Surrogate-model predictions

ML-r²SCAN+rVV10 predicts that KLaO₂(0001) with a CoSi₂(111) overlayer (remark: this method failed a lab check: work of separation) has a separation work of 0.64 J/m².